BaYBe3CoO7 in Cmc21 by ML-r2SCAN+U → electron effective mass m* 19.4 mₑ
Sr2LaNbO6 in P2_1/c by ML-r²SCAN → electron effective mass m* 1.02 mₑ
Na2TlVI6 in Fm-3m by ML-r2SCAN+U+rVV10 → electron effective mass m* 3.6 mₑ
BaCo2V2O8 in R-3 by ML-r2SCAN+U → electron effective mass m* 5.7 mₑ
Cs3HgF6 in P21/c by ML-r²SCAN → electron effective mass m* 21.0 mₑ
Sr8Ca7Te9Se7 in P21 by ML-r2SCAN+rVV10 → electron effective mass m* 0.61 mₑ
Ca4Ag4Sb2Te2O15 in Pm by ML-r²SCAN → electron effective mass m* 0.72 mₑ
GaCl3 in P21/m by ML-r²SCAN → electron effective mass m* 0.70 mₑ
ordered Mg0.8Hg0.2Te in P6_3mc by ML-r2SCAN+rVV10 → electron effective mass m* 0.191 mₑ
C6H6IClKNO3S in P2_1/c by ML-r2SCAN+rVV10 → electron effective mass m* 5.8 mₑ
Sc3WO6 in Ibca by ML-r2SCAN+U → electron effective mass m* 1.94 mₑ
Cs2Rh3Se4 in Fmmm by ML-r2SCAN+rVV10 → electron effective mass m* 2.9 mₑ
TiAs2O7 (titanium pyroarsenate) in C2 by ML-r²SCAN → electron effective mass m* 2.8 mₑ
FrCuAg2S2 in C2/m by ML-r2SCAN+rVV10 → electron effective mass m* 0.46 mₑ
TlBa4InTa2O12 in P-1 by ML-r²SCAN → electron effective mass m* 0.59 mₑ
Sr2LaVN4 in Pmn2_1 by ML-r²SCAN → electron effective mass m* 1.28 mₑ